Surrogate-model predictions

## SiC (space group P63mc), Sn migration by the interstitial mechanism, 4H, charge +4
surrogate HSE06 results
migration barrier: 3.52 eV

## α-quartz SiO2, nearest-neighbor pair of P in place of one Si atom and Na in place of one Si atom
estimated HSE06 results
binding energy at E_F = the conduction band's bottom: -0.26 eV

## monoclinic HfO2 (space group P21/c), interstitial H next to interstitial vanadium (V, which isn't a vacancy)
estimated HSE06 results
remark: shallow levels aren't counted
transition level above valence band (0/-1): 4.54 eV

## β-Si3N4, tin atom occupying a silicon site next to a Zr_Si substitution
estimated HSE06 results
remark: shallow levels aren't counted
+1/0 ionization level above the VBM: 0 eV

## corundum (Al2O3), vacant O site next to interstitial Cu
ML-predicted HSE06 results
binding energy for v_O(-2) + Cu_i(-1) → v_O–Cu_i(-3): 2.46 eV

## bulk 2H-WSe2, substitutional Fe on the W site directly beside La on the W sublattice
ML-estimated HSE06 results
binding energy when E_F lies at the conduction band's bottom: -0.49 eV

## bulk hexagonal BN, O_N substitutional defect adjacent to a single Mo atom replacing B
ML-estimated HSE06 results
pair binding energy (Mo_B(-1) + O_N(+1) → Mo_B–O_N(0)): 3.18 eV

## zinc-blende GaAs, extra Mn atom between lattice sites as a nearest neighbour of a single Si atom replacing Ga
estimated HSE06 results
binding energy when E_F lies at the conduction band's bottom: 0.19 eV

## wurtzite GaN, Mn_Ga-Ni_i complex
surrogate HSE06 results
binding energy (positive if they attract) (Mn_Ga(+1) + Ni_i(+1) → Mn_Ga–Ni_i(+2)): 0.57 eV

## HfZrO4 (space group Pc), Fe substituting for Hf beside B on the Hf site, an ordered alloy
surrogate HSE06 results
binding energy (attraction positive) for B_Hf(+2) + Fe_Hf(+1) → B_Hf–Fe_Hf(+3): 0.34 eV

## wurtzite ZnO, complex of a Cu atom occupying a Zn site and a K interstitial
ML-HSE06 results
remark: shallow levels aren't counted
ε(+1/0) above the valence band maximum: 1.87 eV

## tetragonal SrTiO3, iron at a titanium site paired with interstitial sodium
ML-estimated HSE06 results
charge-neutral pair binding energy: 2.65 eV

## periclase (MgO), In_Mg-Ti_Mg pair
estimated HSE06 results
neutral binding energy: 0.24 eV

## Si2N2O, -1 state of the Bi interstitial, orthorhombic
surrogate r2SCAN results
rate-limiting migration barrier: 0.99 eV

## C (space group Fd-3m), extra Li atom between lattice sites and the Cr_i defect on neighbouring sites
ML-predicted HSE06 results
remark: shallow levels aren't counted
transition level above valence band (+2/+1): 2.08 eV

## c-Si, extra Cu atom between lattice sites paired with the O interstitial at nearest-neighbour distance
surrogate HSE06 results
association energy for Cu_i(0) + O_i(0) → Cu_i–O_i(0): 0.24 eV